Learned estimates of DFT results for known or invented materials

At the ML-r²SCAN+rVV10 level, a-Si<sub>0.56</sub>As<sub>0.15</sub>Te<sub>0.29</sub> (remark: a learned potential made the glass) shows an elastic modulus (E) of 42.7 GPa.